Surrogate-model predictions

Sulfur on the carbon site beside beryllium in place of one carbon atom in 4H-SiC was studied in ML-HSE06, where its binding energy evaluated at the valence band's top equals 0.25 eV.